Sc8CuAg5S2O2 [C2, no. 5] by ML-r2SCAN → predicted bandgap energy 0.00 eV
Ni3Fe4(SbO4)6 [P-1, no. 2] by ML-r²SCAN+U → predicted bandgap energy 2.21 eV
RbZr2OTe2 [P4/mmm] by ML-PBEsol → predicted bandgap energy 0.00 eV
RbBSe3 [P2_1/c, no. 14] by ML-r2SCAN → predicted bandgap energy 1.96 eV
C6H22N4OS3Pt [P-1, no. 2] by ML-r²SCAN+rVV10 → predicted bandgap energy 2.59 eV
ordered Ag2Ga0.5Al0.5 [C2/m, no. 12] by ML-r2SCAN → predicted bandgap energy 0.00 eV
La3YMnCrCu2Ge6 [P3m1, no. 156] by ML-r2SCAN → predicted bandgap energy 0.00 eV
Mn15InMo3Pt18 [Cm, no. 8] by ML-r2SCAN → predicted bandgap energy 0.00 eV